These calculated values have been blurred a little, so none is exact.

For Cu on Zn's site next to Si on Zn's site in wurtzite ZnO (P63mc), we find the approximate HSE06 binding energy (positive if they attract) (between neutral defects) to be 0.7 eV.
Approximate HSE06 puts the top of the highest hop in which the guest moves for vacancy-mediated Sb diffusion on the As sublattice in zinc-blende aluminum arsenide (-1 charge state) at about 1.96 eV.
For reference, the approximate HSE06 transition level below conduction band (+1/0) for a defect pair of a Hf atom occupying a Ga lattice site and a Mg atom occupying a Ga lattice site in monoclinic gallium oxide is 4.1 eV.
Property: electron barrier from the first layer into the second; system: an InP/In₀.₆₂₅Al₀.₃₇₅As₀.₅₆₂₅P₀.₄₃₇₅ heterostructure (substrate: InP(001)); approximate HSE06 + spin-orbit coupling value: about 0.5 eV.
Here the hole barrier for V₃Pt/InP (110) (remark: this method failed its lab check) is given by approximate r²SCAN with HSE06 band edges as 1.1 eV.
The approximate r²SCAN+rVV10 with HSE06 band edges number for the valence offset (film less substrate) of an YScO₃ (110)/Ta₂O₅ (100) stack is about -0.3 eV.
In this work, the transition level above valence band (+1/0) for a defect pair of an In atom occupying a Ga lattice site and a N atom occupying an O lattice site in β-gallium oxide (C2/m) at the approximate HSE06 level is 1.22 eV.
